Surrogate-model predictions

{"compound": "monoclinic ZrO2", "system": "single Zr vacancy next to C at a site normally held by O", "method": "ML-estimated HSE06", "remark": "shallow levels aren't counted", "0/-1 transition level relative to the CBM (downward) [eV]": 1.84}